formula & symmetry & method & Debye temperature [K] \\
\hline
Al5Cu3Si5Ag2S20 & P-1 & ML-r2SCAN & 326 \\
Ta5Zr & No. 123 & ML-r2SCAN & 248 \\
GeRu4Ta5 & No. 123 & ML-r2SCAN & 295 \\
BiPS2Se2 & No. 5 & ML-r2SCAN+rVV10 & 171 \\
C15Mg15Ta2Th & No. 12 & ML-r2SCAN & 581 \\
AgIn14Sr4Zn & No. 139 & ML-r2SCAN & 181 \\
Al4Au5Cr4Ga6Hf3 & No. 164 & ML-r2SCAN & 301 \\
Ca6S11V3W & No. 143 & ML-r2SCAN+rVV10 & 400 \\
Co2Dy6Te & No. 71 & ML-r2SCAN & 195 \\
AlHfRhTa & No. 216 & ML-r2SCAN & 294 \\
CaMnFe3Ge2IrRh & C2/c & ML-r2SCAN & 353 \\
Nb5Sb2W5 & No. 65 & ML-r2SCAN & 304 \\
MnNiSn & No. 194 & ML-r2SCAN & 331 \\
LiO5Ta2 & No. 63 & ML-r2SCAN & 399 \\
As6Mn3Rh2Ru & No. 31 & ML-r2SCAN & 352 \\
NiCoSb4S8 & F-43m & ML-r2SCAN & 255 \\
Sr2Zn2Sb2S & I4/mmm & ML-r2SCAN+rVV10 & 255 \\
FePb3S4 & No. 121 & ML-r2SCAN & 148 \\
F15Fe3NiZn2 & No. 11 & ML-r2SCAN+U & 416 \\
Sn3HgH6C2O3 & No. 2 & ML-r2SCAN+U+rVV10 & 183 \\
Co2ORhTi2 & No. 187 & ML-r2SCAN & 417 \\
In2P2S6 & No. 12 & ML-r2SCAN+rVV10 & 220 \\
AuGa4La5 & No. 62 & ML-r2SCAN & 197 \\
La2S7Ta2 & No. 44 & ML-r2SCAN+rVV10 & 289 \\
MnRhSi2 & No. 38 & ML-r2SCAN & 521 \\
Ca3Ag2In4 & C2/m & ML-r2SCAN & 247 \\
CsCu4La2O13PSi & No. 2 & ML-r2SCAN+U & 356 \\
B3DyNi7 & No. 141 & ML-r2SCAN & 501 \\
CaFeGa8Nd15Pd & No. 38 & ML-r2SCAN & 203 \\
Ir2Sc4Zn & No. 166 & ML-r2SCAN & 267 \\
F4MoO2 & No. 2 & ML-r2SCAN+U+rVV10 & 231 \\
AlFe2GaO10Sr4 & No. 15 & ML-r2SCAN+U & 512 \\